Surrogate-model predictions

According to ML-r2SCAN+rVV10, B2 YAg(110) on tetragonal Pd4S(100) has a work of separation of 3.76 J/m².
According to ML-r2SCAN+rVV10, Fm-3m Cu(111) on Pm-3m YAg(100) has a work of separation of 2.98 J/m².